# Estimates from a network trained on simulations (not simulated directly)

At the ML-hybrid DFT (HSE06) level, Al₃GaP₄ in P4̄3m shows an electronic polarisability of 26.8 Å³ per formula unit.